Surrogate-model predictions:

crystal & symmetry & method & remark & predicted band gap Eg [eV] \\
\hline
rhombohedral As1 Ga1 Ge2 & R3m & ML-HSE & - & 0.8 \\
monoclinic Co1 O6 Y3 & C2/m & ML-HSE & - & 3.6 \\
monoclinic Er1 Mg2 P2 Se9 Tl3 & Cc & ML-G0W0 with spin-orbit coupling & 4f levels left out & 2.4 \\
tetragonal Ga4 Ge1 Sb2 Te1 & I-42m & ML-HSE06 with spin-orbit coupling & - & 0.7 \\